Surrogate-model predictions

surrogate r2SCAN+rVV10 predicts that a tetragonal Cu<sub>2</sub>CdSnS<sub>4</sub>(001)/tetragonal BaTiO<sub>3</sub>(100) stack has an ideal work of separation (W<sub>sep</sub>) of 0.87 J m⁻².
surrogate r2SCAN+rVV10 predicts that R3m NiS(10-11) on Fd-3m LiZn(100) has an ideal work of separation (W<sub>sep</sub>) of 2.13 J m⁻².